A fitted model's guesses for materials that may not exist:

At the ML-HSE level, Ba3Cr(BO3)3 (R-3) shows an estimated band gap of 4.99 eV. According to ML-HSE, Cs2UBr6 (Fm-3m) has an estimated band gap of 3.08 eV. At the ML-HSE level, Br₄Cl₈Ir₃O₃Tl₃ (P4̄3m, no. 215) shows an estimated band gap of 0.51 eV. According to ML-HSE, C₁₃H₂₂O (P1̄, no. 2) has an estimated band gap of 5.31 eV. According to ML-HSE, Ca₂Cl₂₄Cs₄K₂Mn₇ (Cc, no. 9) has an estimated band gap of 5.16 eV. At the ML-HSE level, ClN₇Ta₆V₂ (P1, no. 1) shows an estimated band gap of 0.00 eV. At the ML-HSE level, AlAs₁₄O₅₃Pt₇Ru (P2₁/c, no. 14) shows an estimated band gap of 2.26 eV. According to ML-HSE, MgCoO2 (P21/m) has an estimated band gap of 4.09 eV. At the ML-HSE level, SSe (P2₁3, no. 198) shows an estimated band gap of 2.51 eV. According to ML-HSE, KCsPt(CP)4·3H2O (Cc) has an estimated band gap of 3.05 eV. According to ML-HSE, B₄Ge₁₂K₄Si₇ (P4̄3n, no. 218) has an estimated band gap of 1.37 eV. According to ML-HSE, BrCLa₂N₃ (Cmmm, no. 65) has an estimated band gap of 2.63 eV. At the ML-HSE level, HgMn₄Ni₃ (C2/m, no. 12) shows an estimated band gap of 0.00 eV. At the ML-GW (G0W0@r2SCAN) level, ordered K₁.₅Na₀.₅ThO₃ (C2/c, no. 15) shows an estimated band gap of 6.00 eV. At the ML-HSE level, K2S3 (Cm) shows an estimated band gap of 2.39 eV. At the ML-HSE level, Pb15PtSe32 (I4) shows an estimated band gap of 0.59 eV. At the ML-GW (G0W0@r2SCAN) level, Al₂O₆Te (P3̄1m, no. 162) shows an estimated band gap of 5.24 eV. According to ML-HSE, AsCaSbSrZn (Cmc2₁, no. 36) has an estimated band gap of 0.82 eV. According to ML-HSE, orthorhombic perovskite F₃NaNi has an estimated band gap of 6.24 eV. At the ML-HSE level, Ga3Ti9O20 (P1) shows an estimated band gap of 1.22 eV. According to ML-HSE, Br₄InRbZn (P2₁/m, no. 11) has an estimated band gap of 4.06 eV. According to ML-DD-r2SCANH with spin-orbit coupling, ordered Mg₀.₅Cd₀.₅B₂Se₄ (P6₃22, no. 182) has an estimated band gap of 2.92 eV. At the ML-HSE level, CuInS₃Sr (Pna2₁, no. 33) shows an estimated band gap of 1.93 eV. At the ML-HSE level, Ag₂CsO₈P₂Sc (P2₁/c, no. 14) shows an estimated band gap of 4.31 eV.